Approximate values from a learned model for known or invented materials.

Compound & Theory & Remark & Energy of formation ΔE$_{f}$ [eV atom⁻¹] \\
\hline
melt-quenched amorphous Ge$_{12}$Al$_{24}$Te$_{64}$ & ML-r²SCAN+rVV10 & a learned potential made the glass & -0.20 \\
melt-quenched amorphous Sb$_{32}$Ge$_{16}$Se$_{52}$ & ML-r²SCAN+rVV10 & a learned potential made the glass & -0.13 \\